{"formula": "PtGe2 contact on BAs(001)", "xc": "ML-r2SCAN meta-GGA", "interface energy [J/m²]": 0.7}
{"formula": "ZrSi contact on Ge(110)", "xc": "ML-r2SCAN meta-GGA", "interface energy [J/m²]": 0.8}
{"formula": "ScIn3 contact on ZnS(001)", "xc": "ML-r2SCAN meta-GGA", "interface energy [J/m²]": -0.2}
{"formula": "ZrRu contact on CdSe(000-1)", "xc": "ML-r2SCAN meta-GGA", "interface energy [J/m²]": 0.2}
{"formula": "Ti3AlC2 contact on AlN(0001)", "xc": "ML-r2SCAN meta-GGA", "interface energy [J/m²]": -0.4}
{"formula": "TiAl contact on β-Ga2O3(100)", "xc": "ML-r2SCAN meta-GGA", "interface energy [J/m²]": -2.9}
{"formula": "RhPb on CdSe(000-1)", "xc": "ML-r2SCAN meta-GGA", "interface energy [J/m²]": 0.4}
{"formula": "Y3Au2 on c-BN(001)", "xc": "ML-r2SCAN meta-GGA", "interface energy [J/m²]": 2.2}
{"formula": "PdIn contact on α-Ga2O3(11-20)", "xc": "ML-r2SCAN meta-GGA", "interface energy [J/m²]": 1.3}
{"formula": "WB2 contact on Ge(110)", "xc": "ML-r2SCAN meta-GGA", "interface energy [J/m²]": 1.7}
{"formula": "ScCu2Ga contact on AlGaSb2(001)", "xc": "ML-r2SCAN meta-GGA", "interface energy [J/m²]": 0.3}
{"formula": "ZrTe3 contact on InGaP2(001)", "xc": "ML-r2SCAN meta-GGA", "interface energy [J/m²]": 0.4}